These calculated values have been blurred a little, so none is exact

When the Al_Mg-Sc_Mg complex in rock-salt MgO is calculated with approximate HSE06, the binding energy (positive if they attract) (between neutral defects) is -0.66 eV.

We ran approximate HSE06 on the N_i-N_i pair in monoclinic HfO2 (remark: N_i can rearrange into a lower defect) and found that its pair binding energy at total charge +4 is 0.02 eV.

We ran approximate HSE06 on the 1NN complex of one Ga atom in place of a host Zr atom with a single Ti atom replacing Zr in monoclinic ZrO2 and found that its binding energy (positive if they attract) (between neutral defects) is 0.19 eV.

We ran approximate HSE06 on the Si_Ga-O_i pair in InGaZnO4 (space group P2/m) (an ordered alloy) and found that its energy lowering upon pairing, Si_Ga(+1) + O_i(+1) → Si_Ga–O_i(+2) is -0.12 eV.

When fluorine substituting for oxygen paired with an oxygen vacancy in θ-Al2O3 is calculated with approximate HSE06, the binding energy of the neutral pair is 0.7 eV.

When F on N's site next to S on N's site in wurtzite GaN is calculated with approximate HSE06, the binding energy for E_F pinned at the conduction band's bottom is 0.94 eV.

We ran approximate HSE06 on Be on B's site next to a vacancy of N in bulk hexagonal BN and found that its complex binding energy for total charge +2 is 2.32 eV.

We ran approximate HSE06 on the 1NN complex of a single Mo atom replacing In with the C_O substitutional defect in bixbyite In2O3 (space group Ia-3) (remark: a level of C_O–Mo_In may be missing) and found that its binding energy, neutral complex from neutral partners is 1.91 eV.

We ran approximate HSE06 on substitutional B on the C sublattice paired with P on the C site in 4H-SiC and found that its binding energy, neutral complex from neutral partners is 2.55 eV.

We ran approximate HSE06 on substitutional Mg on the Si site directly beside the N-on-O substitution in alpha-quartz SiO2 (space group P3221) (remark: Mg_Si–N_O can rearrange into a lower defect; the host may rearrange around Mg_Si(0)) and found that its stabilization energy of the pair in Mg_Si(0) + N_O(0) → Mg_Si–N_O(0) is 2.63 eV.

We ran approximate HSE06 on substitutional Cl on the O sublattice next to a N atom occupying an O site in wurtzite ZnO (space group P63mc) and found that its pair binding energy at total charge +1 is 0.2 eV.

When a complex of substitutional Mg on the Ga site and the S_O substitutional defect at nearest-neighbour separation in β-Ga2O3 is calculated with approximate HSE06, the neutral-state association energy is 0.75 eV.

When a Li atom at an interstitial site beside Ga at a Si site in silicon is calculated with approximate HSE06, the Fermi-level-dependent binding energy at the conduction band's bottom is 0.44 eV.

When the N monovacancy and Si substituting for Al on neighbouring sites in wurtzite AlN is calculated with approximate HSE06, the fixed-charge binding energy (q = -3) is 2.31 eV.

When a nearest-neighbor pair of a vacant In site and N replacing a P atom in zinc-blende InP is calculated with approximate HSE06 (remark: N_P–v_In can rearrange into a lower defect; v_In can rearrange into a lower defect), the binding energy of the pair in charge state -2 is 0.06 eV.

When Al substituting for Zr paired with Y at a Zr site in Hf0.5Zr0.5O2 in hafnia's polar orthorhombic form, with Hf and Zr in alternate (001) planes is calculated with approximate HSE06, the pair binding energy (Al_Zr(-1) + Y_Zr(-1) → Al_Zr–Y_Zr(-2)) is 0.23 eV.

When interstitial F next to the Ge monovacancy in germanium is calculated with approximate HSE06, the binding energy evaluated at the conduction band's bottom is 0.56 eV.